Q: What does ML-r²SCAN+U shifted to the HSE06 gap give for rhombohedral Gd(HCO2)3 (space group R3m)?
A: The predicted onset above band gap is 0.155 eV.

Task: estimate the ML-r²SCAN+rVV10 shifted to the HSE06 gap result for monoclinic FrFeCuS3 (space group C2/m).
Answer: predicted onset above band gap 0.177 eV

Q: What does ML-r²SCAN+rVV10 shifted to the HSE06 gap give for monoclinic KSnS (space group C2/m)?
A: The predicted onset above band gap is 0.364 eV.

Q: What does ML-r²SCAN+rVV10 shifted to the HSE06 gap give for monoclinic C7H14ClNTe2 (space group P21/m)?
A: The predicted onset above band gap is 0.074 eV.

Task: estimate the ML-r²SCAN+rVV10 shifted to the HSE06 gap result for Ge5H4O3I2 (space group Cmc21).
Answer: predicted onset above band gap 0.180 eV

Task: estimate the ML-r²SCAN+rVV10 shifted to the HSE06 gap result for trigonal Ac2SiF2 (space group P-3m1).
Answer: predicted onset above band gap 0.115 eV

Task: estimate the ML-r²SCAN shifted to the HSE06 gap + SOC result for PaHTeS (space group R3m).
Answer: predicted onset above band gap 0.197 eV

Task: estimate the ML-r²SCAN shifted to the HSE06 gap result for rhombohedral Ca3(PO4)2 (space group R3).
Answer: predicted onset above band gap 0.399 eV

Task: estimate the ML-r²SCAN+rVV10 shifted to the HSE06 gap result for rhombohedral Cs2K2BeAs2 (space group R-3m).
Answer: predicted onset above band gap 0.782 eV

Q: What does ML-r²SCAN+rVV10 shifted to the HSE06 gap give for monoclinic Li3Pb2NbSe6 (space group C2/m)?
A: The predicted onset above band gap is 0.198 eV.

Q: What does ML-r²SCAN+U shifted to the HSE06 gap give for monoclinic Fr4Rb4V3Co3F20 (space group C2)?
A: The predicted onset above band gap is 0.605 eV.

Task: estimate the ML-r²SCAN+rVV10 shifted to the HSE06 gap result for triclinic C4H5N3I2 (space group P-1).
Answer: predicted onset above band gap 0.086 eV